Task: estimate the ML-HSE06 result for the point defect N_O in orthorhombic SrVO₂(SeO₃)F in Pbca (remark: further charges may be stable).
Answer: acceptor ionization energy (0/−1) 2.2 eV

Task: estimate the ML-r2SCAN+rVV10 with HSE06 band edges result for the point defect Li_Cd in tetragonal AgCd₂InSe₄ in I-42m (remark: further charges may be stable).
Answer: acceptor ionization energy (0/−1) 0.0 eV

Q: What does ML-r2SCAN+rVV10 with HSE06 band edges give for the point defect Al_Ge in orthorhombic GeSe₂ in Fdd2 (remark: further charges may be stable)?
A: The acceptor ionization energy (0/−1) is 0.7 eV.

Q: What does ML-HSE06 give for the point defect Cᵢ in monoclinic C₈H₆CdClN₃O₃S in P2₁ (remark: further charges may be stable)?
A: The acceptor ionization energy (0/−1) is 3.0 eV.

Q: What does ML-r2SCAN+rVV10 with HSE06 band edges give for the point defect Se_Al in monoclinic Al₂SeS₂ in Cc (remark: further charges may be stable)?
A: The acceptor ionization energy (0/−1) is 1.3 eV.

Task: estimate the ML-HSE06 result for the point defect Mg_Y in tetragonal YZnAsO in P4/nmm (remark: further charges may be stable).
Answer: acceptor ionization energy (0/−1) 0.0 eV

Q: What does ML-r2SCAN with HSE06 band edges give for the point defect N_S in cubic Cd₃BeS₄ in P-43m (remark: further charges may be stable)?
A: The acceptor ionization energy (0/−1) is 0.7 eV.

Q: What does ML-r2SCAN with HSE06 band edges give for the point defect C_O in orthorhombic Pd₂Th₅O₁₂ in Cmmm (remark: further charges may be stable)?
A: The acceptor ionization energy (0/−1) is 1.5 eV.

Task: estimate the ML-HSE06 result for the point defect Cl_O in orthorhombic Rb₂Li₁₄Pb₃O₁₄ in Immm (remark: further charges may be stable).
Answer: acceptor ionization energy (0/−1) 3.0 eV

Q: What does ML-r2SCAN with HSE06 band edges give for the point defect V_Sb in trigonal Ba₂SrSb₂ in P-3m1 (remark: further charges may be stable)?
A: The acceptor ionization energy (0/−1) is 1.3 eV.

Q: What does ML-HSE06 give for the point defect V_Cu in orthorhombic Cu₂CdGeS₄ in Pmn2₁ (remark: further charges may be stable)?
A: The acceptor ionization energy (0/−1) is 0.1 eV.

Task: estimate the ML-HSE06 result for Rb vacancy in Rb4Th2(As2Se6)3 in P4332 (remark: further charges may be stable).
Answer: acceptor ionization energy (0/−1) 0.3 eV

Task: estimate the ML-r2SCAN+rVV10 with HSE06 band edges result for the point defect In_Ge in tetragonal SbInGeSe₄ in I-4 (remark: further charges may be stable).
Answer: acceptor ionization energy (0/−1) 0.7 eV

Q: What does ML-r2SCAN with HSE06 band edges give for the point defect N_Ge in tetragonal Cd₂GeSiP₄ in I-4 (remark: further charges may be stable)?
A: The acceptor ionization energy (0/−1) is 1.2 eV.

Q: What does ML-r2SCAN with HSE06 band edges give for O on F's site in LiSbF6 in R-3 (remark: further charges may be stable)?
A: The acceptor ionization energy (0/−1) is 5.1 eV.

Q: What does ML-r2SCAN with HSE06 band edges give for the point defect N_O in monoclinic MnV₆Ni₂O₁₈ in P2₁/c (remark: further charges may be stable)?
A: The acceptor ionization energy (0/−1) is 1.2 eV.